crystal; space group; method; tensile modulus [GPa]
Au2Pt8As; P4/mmm; ML-DFT (r2SCAN); 132
CdPdCl6; P-31m; ML-r2SCAN+U+rVV10; 25